ML-r2SCAN+U gives orthorhombic Ca2ZnMnO5 (Cmc21) a mean electron mass of 1.2 electron masses. ML-r2SCAN+rVV10 gives monoclinic KRb2UBr8 (P2/m) a mean electron mass of 10 electron masses. ML-r²SCAN gives monoclinic Cs2AgF8 (C2/m) a mean electron mass of 9 electron masses. ML-r2SCAN+rVV10 predicts that monoclinic Mg2ZnCd6S9 (P2/m) has a mean electron mass of 0.22 electron masses. ML-r2SCAN+U predicts that monoclinic Ra2UF8 (C2/m) has a mean electron mass of 31 electron masses. ML-r²SCAN gives tetragonal CaSnAs2 (I-42d) a mean electron mass of 0.18 electron masses. ML-r²SCAN predicts that monoclinic Tl2Li2NpO4 (C2/m) has a mean electron mass of 1.0 electron masses. ML-r2SCAN+rVV10 gives Nd2TeSe2 (Immm) a mean electron mass of 0.4 electron masses. ML-r2SCAN+rVV10 predicts that triclinic As11H9F3N4O2 (P-1) has a mean electron mass of 3 electron masses. ML-r2SCAN+rVV10 predicts that Ga2SeI (P-3m1) has a mean electron mass of 0.27 electron masses. ML-r2SCAN+rVV10 gives monoclinic B10H6Cl4O4 (P21/c) a mean electron mass of 3 electron masses. ML-r2SCAN+rVV10 gives rhombohedral C21H30CuF6Sb (R3) a mean electron mass of 4 electron masses.